Task: estimate the ML-r2SCAN+rVV10 result for a film of nickel monoaluminide (110) on lanthanum indate (010) (remark: this method failed a lab check).
Answer: work of interfacial separation per unit area 2.36 J m⁻²

Task: estimate the ML-r2SCAN+rVV10 result for a film of lithium(110) on yttrium disilicate (110) (remark: this method failed a lab check).
Answer: work of interfacial separation per unit area 0.97 J m⁻²